Compound; Symmetry; Method; Electronic density of states N(EF) with SO coupling [per eV per atom]
Zr2B3Fe; P63/mmc; ML-r²SCAN; 0.348
ZrNi4Pt; F-43m; ML-r²SCAN; 0.71